# ML estimates for real and hypothetical materials (not first-principles results)

Q: What does ML-r²SCAN+rVV10 give for amorphous germanium titanium tellurium hafnium oxide (Ge₀.₈₃Ti₀.₀₈Te₀.₀₅Hf₀.₀₄O₂) (remark: a learned potential made the glass)?
A: The density is 3.93 g/cm^3.

Q: What does ML-r²SCAN+rVV10 with HSE06 band edges give for a trigonal Si₃N₄ (101̄0)/rhombohedral Al₂O₃ (112̄3) heterostructure?
A: The valence-band offset (Si₃N₄ minus Al₂O₃) is 2.33 eV.

Task: estimate the ML-r²SCAN result for orthorhombic As₂SbSc₃ [Immm].
Answer: intrinsic resistivity at 300 K 20.8 micro-ohm cm

Task: estimate the ML-r²SCAN result for tetragonal Cu₂LaTi [P4/mmm].
Answer: estimated VBM–CBM gap 0.00 eV